In3BP4 (P-43m), In vacancy, in the growth that favours it most | ML-r2SCAN with HSE06 band edges (remark: further charges may be stable) | formation energy with Fermi level in mid gap 2.79 eV
gallium(III) antimonide (F4̄3m), manganese incorporated on the gallium sublattice, growth conditions most conducive to defect formation | ML-r2SCAN+rVV10 with HSE06 band edges (remark: further charges may be stable) | formation energy with Fermi level in mid gap 0.41 eV